| Compound | Space group | Case | Functional | Remark | Result |
|---|---|---|---|---|---|
| dittmarite-type KMnPO4·H2O | - | - | ML-r2SCAN+U | - | estimated band gap 3.92 eV |
| BaBiO2F (111) | P21/m | from the bulk band edges | ML-r²SCAN | - | E_vac − E_VBM 5.05 eV |
| amorphous 72.8SnO2·18.5WO3·8.7Al2O3 | - | - | ML-r2SCAN with HSE06's shift | a learned potential made the glass; this method failed a lab check | estimated Tauc-plot optical bandgap 3.38 eV |
| Mg2Ag2Au (001) | C2/m | - | ML-RPBE | - | RPBE adsorption energy of HCOO -1.97 eV |
| Sr4Pd2In3 | C2/m | - | ML-r²SCAN | - | formation enthalpy -0.57 eV/atom |
| SrScSb | I4/mmm | - | ML-r2SCAN+rVV10 | - | rigidity modulus 30.8 GPa |
| Ga0.1875In0.8125As/Cd0.5625Zn0.4375Se heterojunction, strained to InP (001) | - | - | ML-HSE06 + spin-orbit coupling | this method failed a lab check | valence band step from the second layer to the first layer 0.90 eV |
| amorphous Si9S91 | - | - | an ML model of a learned potential | - | density 1.89 g/cm3 |
| CuC5N2H5I (100) | P-1 | - | ML-r2SCAN+rVV10 | - | E_vac − E_VBM 4.45 eV |
| monolayer GeSe on Pt(110) | - | - | ML-r2SCAN+rVV10 with HSE06 band edges | this method failed a lab check | φ_Bn 0.90 eV |
| MnHf2O6 | P42/mnm | (110) surface | an ML model of the study of adsorption in HSE06 (starting from r2SCAN's structures) | - | HSE06-calculated sulfur adsorption energy ΔE_S -0.05 eV |
| film of Zr3Ni on a-Al2O3 | - | - | ML-r²SCAN | a learned potential made the glass | unrelaxed work of separation 3.48 J/m² |